Approximate values from a learned model for possibly hypothetical materials

formula	method	specific interfacial energy [J/m^2]
film of YNi on AlN (101̄0)	ML-r2SCAN meta-GGA	1.21